Machine-learning estimates, not calculations

With ML-predicted HSE06 hybrid DFT, we obtain for Ag_Zr-Cd_Zr in monoclinic zirconium dioxide an E_b ((Ag_Zr-Cd_Zr)[-2] from Ag_Zr[-1] + Cd_Zr[-1], > 0 is attractive) of 0.68 eV.

Calculations on Al_Sr-B_Sr in tetragonal STO with ML-predicted HSE06 hybrid DFT yield an E_b ((Al_Sr-B_Sr)[+4] from Al_Sr[+1] + B_Sr[+2] + h⁺, > 0 is attractive) of 0.18 eV.

With ML-HSE06 hybrid DFT, we obtain for N on Ge's site next to interstitial Cr in diamond-cubic Ge (Fd-3m) an E_b ((N_Ge-Cr_i)[+1] from N_Ge[0] + Cr_i[+1], > 0 is attractive) of 1.67 eV.

With ML-HSE06 hybrid DFT, we obtain for Ga on O's site next to Nb on Sn's site in rutile SnO2 (P42/mnm) an E_b ((Ga_O-Nb_Sn)[+6] from Ga_O[+5] + Nb_Sn[+1], > 0 is attractive) of -1.01 eV.

With estimated HSE06 hybrid DFT, we obtain for Si_C-K_i in 4H-silicon carbide (P63mc, #186) an E_b ((Si_C-K_i)[+1] from Si_C[0] + K_i[+1], > 0 is attractive) of 0.26 eV.

Calculations on Fe_La-C_i in A-lanthana with ML-HSE06 hybrid DFT yield an E_b ((Fe_La-C_i)[-3] from Fe_La[-1] + C_i[-2], > 0 is attractive) of 1.11 eV.

Calculations on Ta on Hf's site next to interstitial Ni in monoclinic HfO2 (P21/c) with ML-predicted HSE06 hybrid DFT yield an E_b (Fermi level at the host's own trapped hole's level, > 0 is attractive) of -1.33 eV.

With estimated HSE06 hybrid DFT, we obtain for Mo_Zn-Co_i in cubic zinc selenide an E_b (neutral defects, > 0 is attractive) of 0.87 eV.

With ML-estimated HSE06 hybrid DFT, we obtain for S_O-Y_Al in corundum (aluminum oxide) an E_b (n-type limit, E_F = E_c, > 0 is attractive) of 0.15 eV.

Calculations on Te_O-Zn_Ga in β-gallium(III) oxide (C2/m, #12) with ML-HSE06 hybrid DFT yield an E_b ((Te_O-Zn_Ga)[-1] from Te_O[0] + Zn_Ga[-1], > 0 is attractive) of 0.32 eV.

Calculations on a complex of a Na-for-Cu substitution and a vanadium interstitial defect in cuprite (copper(I) oxide) with ML-estimated HSE06 hybrid DFT yield an E_b ((Na_Cu-vanadium_i)[0] from Na_Cu[0] + vanadium_i[0], > 0 is attractive) of 0.23 eV.

Calculations on a vacancy of O next to interstitial Be in cubic Sc2O3 (Ia-3) with ML-estimated HSE06 hybrid DFT yield an E_b ((V_O-Be_i)[-2] from V_O[-1] + Be_i[-1], > 0 is attractive) of 1.16 eV.

Calculations on Ga on Si's site next to P on O's site in α-quartz SiO2 (P3221) with ML-HSE06 hybrid DFT yield an E_b ((Ga_Si-P_O)[+1] from Ga_Si[0] + P_O[+1], > 0 is attractive) of 3.38 eV.

Calculations on Lu_Si-K_i in zircon-type hafnium silicate with surrogate HSE06 hybrid DFT yield an E_b (n-type limit, E_F = E_c, > 0 is attractive) of -0.19 eV.

Calculations on Be_Si-Y_Si in Si2N2O (disilicon dinitride oxide) (Cmc21, #36) with surrogate HSE06 hybrid DFT yield an E_b (neutral defects, > 0 is attractive) of 1.89 eV.

Calculations on Au_Si-Be_i in diamond cubic silicon (Fd-3m, #227) with estimated HSE06 hybrid DFT yield an E_b ((Au_Si-Be_i)[+1] from Au_Si[0] + Be_i[+1], > 0 is attractive) of 1.35 eV.

With ML-estimated HSE06 hybrid DFT, we obtain for B_Si-Sc_Si in β-silicon nitride an E_b ((B_Si-Sc_Si)[-2] from B_Si[-1] + Sc_Si[-1], > 0 is attractive) of -0.42 eV.

Calculations on Ag_Zn-N_S in zinc-blende ZnS (F-43m, #216) with ML-HSE06 hybrid DFT yield an E_b ((Ag_Zn-N_S)[-2] from Ag_Zn[-1] + N_S[-1], > 0 is attractive) of -0.38 eV.

With ML-predicted HSE06 hybrid DFT, we obtain for Ag_Ga-Sc_Ga in alpha-gallium nitride an E_b (n-type limit, E_F = E_c, > 0 is attractive) of 0.08 eV.

Calculations on Ag_Mg-B_Mg in rock-salt magnesium oxide with estimated HSE06 hybrid DFT yield an E_b ((Ag_Mg-B_Mg)[0] from Ag_Mg[-1] + B_Mg[+1], > 0 is attractive) of 1.02 eV.

With estimated HSE06 hybrid DFT, we obtain for Sc on Ca's site next to Sc on Ca's site in CaF2 (Fm-3m) an E_b ((Sc_Ca-Sc_Ca)[-1] from Sc_Ca[-1] + Sc_Ca[0], > 0 is attractive) of 0.52 eV.

Calculations on Ge on In's site next to S on O's site in InGaZnO4 (P2/m) (an ordered alloy) with ML-estimated HSE06 hybrid DFT yield an E_b ((Ge_In-S_O)[+1] from Ge_In[+1] + S_O[0], > 0 is attractive) of 0.12 eV.

With ML-predicted HSE06 hybrid DFT, we obtain for Mg_Zr-F_i in HfZrO4 (HZO) (Pc, #7) (long-range-ordered alloy) an E_b ((Mg_Zr-F_i)[-3] from Mg_Zr[-2] + F_i[-1], > 0 is attractive) of 0.08 eV.

Calculations on Ba_Ti-V_O in rutile (titanium dioxide) with surrogate HSE06 hybrid DFT yield an E_b ((Ba_Ti-V_O)[+2] from Ba_Ti[0] + V_O[+2], > 0 is attractive) of 0.98 eV.

With surrogate HSE06 hybrid DFT, we obtain for Sn on Al's site next to interstitial H in wurtzite AlN (P63mc) an E_b (neutral defects, > 0 is attractive) of 3.39 eV.

Calculations on Na on B's site next to Nb on B's site in BN (F-43m) with ML-estimated HSE06 hybrid DFT yield an E_b ((Na_B-Nb_B)[-2] from Na_B[-2] + Nb_B[0], > 0 is attractive) of 0.84 eV.

With surrogate HSE06 hybrid DFT, we obtain for Nb_Ga-Na_i in zinc-blende gallium arsenide an E_b ((Nb_Ga-Na_i)[+3] from Nb_Ga[+2] + Na_i[+1], > 0 is attractive) of -0.53 eV.

With ML-HSE06 hybrid DFT, we obtain for Ga_Sb-Li_Ga in zinc-blende gallium antimonide (F-43m, #216) an E_b (E_F = E_v + E_g/2, > 0 is attractive) of -0.13 eV.

With surrogate HSE06 hybrid DFT, we obtain for Ca_Al-V_As in zinc-blende aluminum arsenide (F-43m, #216) an E_b (E_F = E_v + E_g/2, > 0 is attractive) of 1.54 eV.

Calculations on K_Al-Mg_La in rhombohedral LAO with surrogate HSE06 hybrid DFT yield an E_b ((K_Al-Mg_La)[+1] from K_Al[+2] + Mg_La[-1], > 0 is attractive) of 1.83 eV.

Calculations on Ti_Ga-Be_i in CuAu-I ordered InGaAs2 (long-range-ordered alloy) with estimated HSE06 hybrid DFT yield an E_b ((Ti_Ga-Be_i)[+3] from Ti_Ga[+1] + Be_i[+2], > 0 is attractive) of -0.62 eV.

With ML-HSE06 hybrid DFT, we obtain for B_Si-Cu_Ge in zinc-blende SiGe (long-range-ordered alloy) an E_b ((B_Si-Cu_Ge)[0] from B_Si[-1] + Cu_Ge[0] + h⁺, > 0 is attractive) of 0.3 eV.